These calculated values have been blurred a little, so none is exact

Formula	System	Method	Binding energy (positive if they attract) (Nb_Hf(+1) + Y_Hf(0) → Nb_Hf–Y_Hf(+1)) [eV]
m-HfO2	Nb occupying one Hf site adjacent to Y occupying one Hf site	approximate HSE06	0.18